Output of a DFT surrogate for possibly hypothetical materials

Ca3GeO (Imma), neutral Ca vacancy, Ca-rich by ML-r2SCAN → formation energy 1.65 eV